Estimates for ideal, clean interfaces

[ML-predicted r2SCAN+rVV10] Ag(111)/ZrSi2(001) interface (remark: this method has passed no lab check, and failed one on pairs that react): work of separation = 2 J/m²
[ML-predicted r2SCAN+rVV10] hexagonal MoN(10-10)/PbFCl-type NdSF(001) (remark: this method failed a lab check: work of separation): work of separation = 1.2 J/m²
[ML-predicted r2SCAN+rVV10] orthorhombic AuSn4(110)/tetragonal CdZnTe2(100) [zincblende (110)] (remark: this method failed a lab check: work of separation): work of separation = 0.6 J/m²
[ML-predicted r2SCAN+rVV10] β-K2SO4(001)/monoclinic Zn2V2O7(111): work of separation = 0.4 J/m²
[ML-predicted r2SCAN+rVV10] Cmcm CaAg(001) on I4/mmm Pt2Si(101): work of separation = 2.4 J/m²
[ML-predicted r2SCAN+rVV10] tetragonal Bi2OS2(001)/tetragonal GeO2(100): work of separation = 0.4 J/m²
[ML-predicted r2SCAN+rVV10] bcc Cs(110)/hexagonal Ru(10-11): work of separation = 1.2 J/m²
[ML-predicted r2SCAN+rVV10] Fm-3m Au(111) on Pm-3m ZrRu(100): work of separation = 3.7 J/m²